Surrogate-model predictions

surrogate r2SCAN+rVV10 predicts that Pt(001) on Ga2O3(100) (β-gallia structure) (remark: this method failed a lab check: a work of adhesion's change between two substrates) has a reversible work per unit area to separate the interface into two free surfaces of 0.93 J m-2.